# Surrogate-model predictions for known or invented materials (not calculations)

When LaLu6ThC10 [Pm] is calculated with ML-DFT-PBEsol, the bulk modulus is 121 GPa.
When Sc4Mn4Hg12Se19S3 [P-1] is calculated with ML-DFT-r2SCAN, the bulk modulus is 41.7 GPa.